Estimates for ideal, clean interfaces

When P4/nmm ZrSiSe(001) on R-3m KSmS2(10-14) is calculated with surrogate r2SCAN+rVV10 (remark: this method failed a lab check: work of separation), the work of separation is 0.3 J/m^2. We ran surrogate r2SCAN+rVV10 on the tetragonal YSi2 (103)/TbMg (100) interface and found that its work of separation is 2.6 J/m^2. When the Ta3B2 (111)/CaIn2P2 (0001) interface is calculated with surrogate r2SCAN+rVV10 (remark: this method failed a lab check: work of separation), the work of separation is 2.7 J/m^2. When the TaN (10-10) [P-62m]/AlB2 (0001) interface is calculated with surrogate r2SCAN+rVV10, the work of separation is 4.4 J/m^2. We ran surrogate r2SCAN+rVV10 on Os (0001) on a 4H-type SiC (10−10) substrate (remark: this method failed its lab check) and found that its work of separation is 3.4 J/m^2. We ran surrogate r2SCAN+rVV10 on Pb (111) on a Co-terminated CoSi (111) substrate (remark: this method has passed no lab check, and failed one on pairs that react) and found that its work of separation is 1.6 J/m^2. When the ThRh3 (111)/MgTe2 (100) interface is calculated with surrogate r2SCAN+rVV10 (remark: this method failed a lab check: work of separation), the work of separation is 2.2 J/m^2. When the Ca2Pt3O8 (0001)/6H SiC (0001)B interface is calculated with surrogate r2SCAN+rVV10, the work of separation is 2.7 J/m^2. When Ti (0001) on a WO2 (100) substrate is calculated with surrogate r2SCAN+rVV10 (remark: this method has passed no lab check, and failed one on pairs that react), the work of separation is 3.8 J/m^2. We ran surrogate r2SCAN+rVV10 on Ca (001) on a Zr-terminated SrZrO3 (010) substrate (remark: this method failed a lab check: a work of adhesion's change between two substrates) and found that its work of separation is 1.1 J/m^2. We ran surrogate r2SCAN+rVV10 on the La2Hf2O7 (110)/Cs2PbCl6 (110) interface and found that its work of separation is 0.7 J/m^2. When F-43m CdSe(110) on R-3c LaAlO3(11-20) is calculated with surrogate r2SCAN+rVV10, the work of separation is 0.8 J/m^2. We ran surrogate r2SCAN+rVV10 on the ScCl3 (0001)/Cs2TeCl6 (111) interface and found that its work of separation is 0.2 J/m^2. When the CoAl (110)/LaCuOS (102) interface is calculated with surrogate r2SCAN+rVV10 (remark: this method failed a lab check: work of separation), the work of separation is 1.3 J/m^2. When the NdMg2 (100)/ZrC (100) interface is calculated with surrogate r2SCAN+rVV10, the work of separation is 1.9 J/m^2. When Fm-3m Rh(100) on I-42m Cu2ZnGeS4(001) is calculated with surrogate r2SCAN+rVV10 (remark: this method failed a lab check: work of separation), the work of separation is 2 J/m^2. When the PtCoO2 (01-12)/Pd2B (110) interface is calculated with surrogate r2SCAN+rVV10, the work of separation is 1.6 J/m^2. When Re(0001) on LaOBr(001) (matlockite structure) is calculated with surrogate r2SCAN+rVV10 (remark: this method failed a lab check: a work of adhesion's change between two substrates), the work of separation is 0.5 J/m^2. We ran surrogate r2SCAN+rVV10 on the TiAl3 (001)/Bi (0001) interface and found that its work of separation is 1.3 J/m^2. We ran surrogate r2SCAN+rVV10 on the ZnSb2O6 (101)/MgTa2O6 (101) interface and found that its work of separation is 3.4 J/m^2. When Fm-3m PtIn2(111) on Fm-3m Al(100) is calculated with surrogate r2SCAN+rVV10, the work of separation is 1.7 J/m^2. When the HfGe2 (010)/TaNi2 (001) interface is calculated with surrogate r2SCAN+rVV10, the work of separation is 3.7 J/m^2. We ran surrogate r2SCAN+rVV10 on the ZrMo2 (110)/LaGa2 (0001) interface and found that its work of separation is 3.7 J/m^2. We ran surrogate r2SCAN+rVV10 on the FePt (100)/Pm (0001) interface and found that its work of separation is 4.3 J/m^2.